Task: estimate the ML-r²SCAN with HSE06 band edges result for an interstitial hydrogen atom (H$_\text{i}$) in O$_{12}$WY$_6$ [R$\bar{3}$, #148] (growth conditions most conducive to defect formation) (remark: further charges may be stable).
Answer: defect formation energy at mid-gap 0.33 eV

Q: What does ML-r²SCAN with HSE06 band edges give for a selenium self-interstitial (Se$_\text{i}$) in AsInSe$_4$ [I$\bar{4}$, #82] (growth conditions most conducive to defect formation) (remark: further charges may be stable)?
A: The defect formation energy at mid-gap is 0.95 eV.

Q: What does ML-r²SCAN with HSE06 band edges give for Na on Au's site in NaAuSn2S4 [I-42m] (in the growth that favours it most) (remark: further charges may be stable)?
A: The defect formation energy at mid-gap is 0.07 eV.

Task: estimate the ML-r²SCAN with HSE06 band edges result for a sulfur dopant on a chlorine site (S$_\text{Cl}$) in ClHg$_2$P$_3$ [C2/c, #15] (growth conditions most conducive to defect formation) (remark: further charges may be stable).
Answer: defect formation energy at mid-gap 0.68 eV

Q: What does ML-r²SCAN with HSE06 band edges give for an aluminum dopant on a silicon site (Al$_\text{Si}$) in magnesium orthosilicate [P$\bar{3}$m1, #164] (growth conditions most conducive to defect formation) (remark: further charges may be stable)?
A: The defect formation energy at mid-gap is 0.45 eV.

Task: estimate the ML-r²SCAN with HSE06 band edges result for P on Ga's site in Ga8SbAs7 [F-43m] (in the growth that favours it most) (remark: further charges may be stable).
Answer: defect formation energy at mid-gap 2.00 eV

Q: What does ML-r²SCAN with HSE06 band edges give for a gallium dopant on a titanium site (Ga$_\text{Ti}$) in O$_8$Sr$_2$Ti$_3$ [C2/m, #12] (growth conditions most conducive to defect formation) (remark: further charges may be stable)?
A: The defect formation energy at mid-gap is 0.56 eV.

Q: What does an ML model of the study of a defect (r²SCAN, against HSE06's band edges) give for substitutional indium (In$_\text{Si}$) in silicon [Cmcm, #63] (remark: further charges may be stable)?
A: The ΔH$_f$ of the defect at E$_F$ = E$_{VBM}$ + E$_g$/2 in its most favorable growth limit is 1.16 eV.